Estimates, from a fitted model

Table. ML-estimated bandgap [eV].
BaGeTeO₆: 4.51
MgCuSiO₄: 3.42
KMg₃FeGa₆O₁₄: 3.39
Cu₁.₉₅ZnGe₀.₃₄₀₄Sn₀.₀₂₉₆Si₀.₆₄Se₄: 1.70
Sc0.97In0.03AgSr0.03O2: 3.98
In₀.₉Ga₀.₁As: 0.48
HfS₀.₅₂Se₁.₄₈ (P-3m1): 1.34
GeB₆Pd₂O₁₃: 2.83
Zn₀.₉₅Fe₀.₀₅Se: 2.62
Nd6Al2Be3O18: 5.35
SnAsTe3: 0.54
Cs₂In₆Sn₀.₆Ge₂.₄Te₁₄: 1.20
Tl₃Sn₀.₂₁Cr₂.₇₉Se₈: 0.54
NbAg(ClO₄)₂: 3.22
TiSe₀.₂S₁.₈ (P-3m1): 0.45
CsLuZn0.2Cd0.8Te3: 1.76